# Neural-network predictions for real and hypothetical materials (not first-principles results)

Calculations on a-Si-Y-O-N (cation ratio Si:Y = 80:20, N/(N+O) = 0.11) with ML-r2SCAN (remark: a learned potential made the glass) yield a formation energy of -2.83 eV/atom.